holmium thiophosphate: ML-estimated band gap = 2.83 electron volts
In1.2Ga0.8O3: ML-estimated band gap = 3.34 electron volts
NiGeN2: ML-estimated band gap = 2.40 electron volts
In0.7Ga1.3HgSe4: ML-estimated band gap = 1.92 electron volts
BaTe0.25S0.75F (C2/m): ML-estimated band gap = 2.27 electron volts
CdS0.98O0.02: ML-estimated band gap = 2.60 electron volts
Rb0.5Tl0.5PbSe2: ML-estimated band gap = 0.37 electron volts
Rb2TiFeCl5O17: ML-estimated band gap = 2.86 electron volts
Cs0.2Rb0.8Cl: ML-estimated band gap = 8.08 electron volts
Rb3Bi1.61Sb0.39Br9: ML-estimated band gap = 2.42 electron volts
Ag4Sb2Te5: ML-estimated band gap = 0.27 electron volts
H9BiN3Cl3 (P2_1/m): ML-estimated band gap = 3.53 electron volts